ML-r2SCAN+U predicts that Ti₇AlMg₄O₁₆ [P1̄] has a hole effective mass of 11.6 m₀.